Machine-learning estimates, not calculations

We ran surrogate HSE06 on Sc on the Hf site beside Li in place of one Zr atom in HfZrO4 (Pc) (an ordered alloy) and found that its fixed-charge binding energy (q = +1) is 1.05 eV.